ML estimates:

Task: estimate the ML-r²SCAN+U result for tetragonal FeSc(AsO4)2 [No. 119] (remark: without LO-TO splitting).
Answer: highest Γ-point phonon frequency 923 cm-1